TiAl3 on a CdZnTe2 (110) substrate was studied in ML-r2SCAN with HSE06 band edges (remark: this method failed a lab check), where its ΦBn equals 0.48 eV.
Within ML-r2SCAN meta-GGA, the (111) Hg2Bi2ZnSn3O12 surface in Cm is found to have an E_surf of 0.86 J/m².
a-Si20.1La15.7Y4.4O38.2N21.5 was studied in ML-r2SCAN meta-GGA (remark: a learned potential made the glass), where its predicted electronic band gap taking tail states into account equals 3.16 eV.
Within ML-r2SCAN+rVV10, amorphous Si87B13 oxynitride with 71% N (remark: a learned potential made the glass) is found to have an elastic modulus (E) of 199 GPa.
Within ML-r2SCAN with HSE06 band edges, a vacant sulfur site in BaRh2Ge4S6 in Pbca (remark: further charges may be stable) is found to have a (0/+1) thermodynamic transition level above the valence band edge of 0.79 eV.
The (101) surface of NaNb(SO4)2 in C2/m (from the bulk band edges) was studied in ML-HSE06 hybrid DFT, where its ionisation energy equals 6.56 eV.
Within ML-DFT (PBEsol), the (112) Sc15CdAu4 surface in P4/mmm is found to have an E_surf of 1.38 J/m².
Within ML-r2SCAN+rVV10, 41.8Ta2O5-58.2SiO2 glass (mol%) (remark: a learned potential made the glass) is found to have an E_form of -2.99 eV atom⁻¹.
Within ML-r2SCAN+rVV10, La4SiAs2Se in P2/m is found to have a predicted Eg of 0.00 eV.
Within ML-r2SCAN meta-GGA, SrSi2 (strontium disilicide) in Pnma is found to have an ion-clamped dielectric constant (r²SCAN) of 10.8.
the (111) Fe5NiPt6 surface in Cmmm was studied in ML-DFT (PBEsol), where its E_vac − EF equals 4.76 eV.
AmPtRhMoO6 in C2 was studied in ML-r2SCAN meta-GGA, where its ΔEf equals -1.81 eV atom⁻¹.
the rhombohedral CaMgC2O6 (10-14)/cubic ThSe (100) interface was studied in ML-r2SCAN+rVV10 (remark: this method failed a lab check), where its work per unit area to separate the interface into two free surfaces equals 0.82 J/m².
ordered PbZr0.8Ti0.2O3 in Cm was studied in ML-r2SCAN meta-GGA, where its rigidity modulus equals 53 GPa.
the a-Er0.6Ta0.4O1.9/1L-WS2 insulator-semiconductor interface was studied in ML-r2SCAN with hybrid band edges (remark: a learned potential made the glass; this method failed a lab check; 4f levels left out), where its conduction band offset (insulator minus the semiconductor) equals 2.06 eV.
Y3MgB2 in P63/mmc was studied in ML-r2SCAN meta-GGA, where its ΔEf equals -0.22 eV atom⁻¹.
1L-MoSe2 in contact with Ir (111) was studied in ML-r2SCAN+rVV10 with HSE06 band edges (remark: this method failed a lab check), where its ΦBn equals 0.90 eV.
Within ML-r2SCAN meta-GGA, a neutral O vacancy in MnVO3 in Cmcm (O-rich) is found to have a formation energy E_f of 5.08 eV.
Within ML-r2SCAN meta-GGA, 66.7SiO2-26.7Al2O3-6.7Sc2O3 glass (mol%) (remark: a learned potential made the glass) is found to have an E_form of -3.06 eV atom⁻¹.
Silicon on the carbon site in C8H8CdN4S2 in C2/c was studied in ML-HSE06 hybrid DFT (remark: further charges may be stable), where its (0/+1) thermodynamic transition level above the valence band edge equals 0.78 eV.
Zr in the Co matrix (T = 600 K) was studied in ML-r2SCAN meta-GGA, where its free energy of solute segregation to grain boundaries equals -0.99 eV.
Within ML-r2SCAN meta-GGA, the (110) LaPdTiGa2 surface in P4/nmm is found to have an E_vac − EF of 3.58 eV.
Within ML-r2SCAN+rVV10 with HSE06 band edges, an orthorhombic NiSi (011)/hexagonal MnTe (0001) stack (remark: this method failed a lab check) is found to have a ΦBn of 0.94 eV.
ZnGaGeAs3 in P222_1 was studied in ML-r2SCANh (remark: without LO-TO splitting), where its ω_max(Γ) equals 290 cm⁻¹.
Within ML-r2SCAN+rVV10, Ge43In6Te51 glass (remark: a learned potential made the glass) is found to have an elastic modulus (E) of 29.7 GPa.
55.4SnO2-31.6SiO2-13P2O5 glass (mol%) was studied in ML-r2SCAN meta-GGA (remark: a learned potential made the glass), where its static relative permittivity equals 8.2.
Within ML-r2SCAN with HSE06 band edges, fluorine on the oxygen site in CuInO2 (copper indium oxide) in R-3m (remark: further charges may be stable) is found to have a (0/+1) thermodynamic transition level above the valence band edge of 1.59 eV.
PmUAlCuSn3 in I-4 was studied in ML-r2SCAN meta-GGA, where its unscreened plasma frequency equals 2.14 eV.
Within ML-HSE06 hybrid DFT, Fe on Ga's site in InGaO3 in P63/mmc (remark: further charges may be stable) is found to have a (0/+1) thermodynamic transition level above the valence band edge of 0.64 eV.
Within ML-r2SCAN meta-GGA, NaCa6Ta2In2N4 in Imma is found to have a room-temperature resistivity of 31.6 μΩ·cm.
Within ML-HSE06 + SOC, an InAsP (P content 12.5%)/GaAs heterostructure, strained to GaSb (110) (remark: this method failed a lab check) is found to have a CBM of the second layer relative to the first layer of -0.10 eV.
Within ML-r2SCAN+rVV10, CuSnSbTe3 in P21/m is found to have a mh* of 0.316 m0.